Machine-learning estimates, not calculations

## hexagonal Mg(10-10)/hexagonal ZrNi$_3$(10-10) interface
estimated r²SCAN+rVV10 results
W$_{sep}$: 2.99 J/m2